# Approximate values from a learned model for materials that may not exist (not calculations)

ML-r²SCAN+rVV10 run on orthorhombic BiK₂I₃Br₂ (Pmmm), evaluated at temperature T = 300 K finished: lattice thermal conductivity = 0.5 W/(m K)